To the reader: each result here is what a machine-learned model estimates the named functional would give, not a calculation or measurement. Some random noise has been added.

As for an extra Mo atom between lattice sites at the buried interface of Er (hcp)-covered SiGe(100) (remark: an idealized interface), the dopant segregation energy with ML-estimated r2SCAN meta-GGA comes out at -2.26 eV.
When Be on a host lattice site at the boundary between SiGe(100) and a film of NiGe (remark: an idealized interface) is treated with ML-estimated r2SCAN meta-GGA, the bulk-to-interface segregation energy is about -0.5 eV.
Turning to F at an interstitial site at the junction of Nb<sub>3</sub>Pt and Si(110) (remark: an idealized interface), the ML-estimated r2SCAN meta-GGA dopant segregation energy (best interface site relative to the semiconductor interior, negative if the interface is preferred) amounts to -1.1 eV.
Evaluating the segregation energy per dopant atom for the Mo_i defect at the interface of Si(110) with an overlayer of Hf (hcp) (remark: an idealized interface) with ML-estimated r2SCAN meta-GGA gives -2.7 eV.
The short answer is that the ML-estimated r2SCAN meta-GGA segregation energy (final minus initial energy as the dopant leaves the semiconductor interior for the best interface site) for substitutional Se on the Si site placed at the Ga (α-gallium)-on-Si(100) interface (remark: an idealized interface) is -2.4 eV.
The interfacial segregation energy obtained with ML-estimated r2SCAN meta-GGA for the Pt<sub>3</sub>Si/SiGe(100) heterointerface hosting P at a site normally held by Si (remark: an idealized interface) is -1.1 eV.
For a system consisting of the HfH<sub>2</sub>/Si(111) interface with Te at a site normally held by Si (remark: an idealized interface), the ML-estimated r2SCAN meta-GGA solute segregation energy (energy with the dopant at its preferred interface site less that with it in the semiconductor) is -2.39 eV.
Estimated segregation energy for Sb on a host lattice site where Cu meets Si(110) (remark: an idealized interface) (ML-estimated r2SCAN meta-GGA): -0.6 eV.
Next is the Er (hcp)/SiGe(100) heterointerface hosting interstitial Pd (remark: an idealized interface), where ML-estimated r2SCAN meta-GGA puts the minimum segregation energy (interface minus semiconductor interior, at the most favourable site) at about -2.8 eV.
Property: segregation energy per atom (most stable interface position minus a position inside the semiconductor); system: substitutional C at the junction of V<sub>3</sub>Ge and Si(111) (remark: an idealized interface); ML-estimated r2SCAN meta-GGA value: -1.5 eV.
Note that the ML-estimated r2SCAN meta-GGA segregation energy (negative when the best interface site is more stable than a site inside the semiconductor) for one Te atom in place of a host Ge atom sitting between the VSi<sub>2</sub> film and the Ge(100) surface (remark: an idealized interface) is -2.67 eV.
Property: segregation energy (energy change on moving the dopant from inside the semiconductor to its most stable interface site); system: Sn substituting for Si sitting between the CuAl (relaxed from COD 9017528) film and the Si(111) surface (remark: an idealized interface); ML-estimated r2SCAN meta-GGA value: -0.5 eV.
